Machine-learning estimates, not calculations

compound, symmetry, case, theory, remark, result
4H-SiC, -, Mn_Si-N_C pair, estimated HSE06, -, pair binding energy (Mn_Si(0) + N_C(+1) → Mn_Si–N_C(+1)) 0.51 eV
bixbyite In2O3, Ia-3, Mn_In-Si_In pair, estimated HSE06, shallow levels aren't counted, +2/+1 level relative to the VBM 1.27 eV
monoclinic ZrO2, P21/c, C_Zr substitutional defect in the first coordination shell of H at an interstitial site, estimated HSE06, -, binding energy (positive if they attract) (C_Zr(+2) + H_i(+1) → C_Zr–H_i(+3)) 0.91 eV
tungstenite (WS2), P63/mmc, first-neighbour pair formed by Re occupying one W site and the Zr-on-W substitution, ML-predicted HSE06, -, E_B (neutral) 1.51 eV
fcc Au, -, Li(Au) diffusing via V(Au), surrogate r2SCAN, -, migration enthalpy 0.5 eV
rutile GeO2, -, nearest-neighbour configuration of the Sb_Ge substitutional defect and Zn substituting for Ge, estimated HSE06, -, binding energy of the complex formed via Sb_Ge(+1) + Zn_Ge(0) → Sb_Ge–Zn_Ge(+1) 0.25 eV
CdTe, -, "K_Cd-V_Cd pair with charge -3, zinc-blende", ML-r2SCAN, -, energy barrier for diffusion (excluding formation) 1.54 eV
wurtzite GaN, P63mc, complex of substitutional Se on the N sublattice and a Cr_i interstitial, ML-HSE06, shallow levels aren't counted, energy of the +3/+2 transition above the valence band top 1.14 eV
zinc-blende GaAs, F-43m, complex of As substituting for Ga and a Zr_Ga substitution, ML-HSE06, -, "binding energy, neutral complex from neutral partners 0.24 eV"
rhombohedral LaAlO3, -, mobile interstitial Ni [0], ML-predicted HSE06, -, activation energy for migration 1.21 eV
monoclinic HfO2, -, In on the Hf sublattice next to a single Li atom replacing Hf, ML-predicted HSE06, -, charge-conserving binding energy for In_Hf(-1) + Li_Hf(+1) → In_Hf–Li_Hf(0) 0.86 eV
InGaZnO4, P2/m, "1NN complex of the Y_Ga substitutional defect with a single Zr atom replacing In, an ordered alloy", estimated HSE06, -, complex binding energy with E_F at the conduction band's bottom 0.14 eV
TiC, Fm-3m, "Cr on the Ti site paired with a Ti vacancy, rock-salt", ML-r2SCAN, -, migration barrier 5.21 eV
2H-MoS2, P63/mmc, K on the Mo sublattice with one O atom in an interstitial position as its nearest neighbour, estimated HSE06, -, binding energy with the Fermi level at the conduction band's bottom 0.26 eV
hexagonal La2O3, -, Mg_La-N_i complex, surrogate HSE06, shallow levels aren't counted, -1/-2 thermodynamic level (from VBM) 2.86 eV
ZnTe, F-43m, "vacancy-mediated beryllium diffusion, zinc-blende, on Zn's site, paired with a vacancy of Zn, charge -2", surrogate r2SCAN, -, migration enthalpy 1.46 eV